Estimates, from a fitted model

Columns: ML-estimated resistivity [μΩ cm]; ML-estimated atomic volume [Å³/atom]
Rh0.8Te0.2: 58 15.42
La0.64Lu0.36As: 200 26.6
Al2Cr3C: 280 11.67
AsCHfNb (P6_3/mmc): 66 14.72
TbBi12Ru4: 250 25.9
Cu5Ir: 14 12.26
GdGe2Co (Cmcm): 56 17.80
Nd1.5Ca0.5Bi (I4/mmm): 110 31.2
NbAsTe: 140 20.6
BiCuAsO: 120 18.79
Nb3VSe6: 230 19.53
Mo2Pr2C: 110 20.0
TaFe1.14Ir0.15Te2.85: 400 23.8
NdCuPO: 150 15.86
Ti2Te2Sb0.75P0.25: 150 23.6
GdSb4Ni9: 67 14.83
Hf2Al5: 26 17.24
VAlPt: 160 14.97
Ag2Sb: 30 20.4
Au3(SnSe)2: 90 22.6
CdSn4Ru: 90 22.4
Yb8Sn3Sb5 (I4/mmm): 100 28.7
Gd4InPt: 130 27.3
Ir0.756Rh0.324Ge: 140 15.20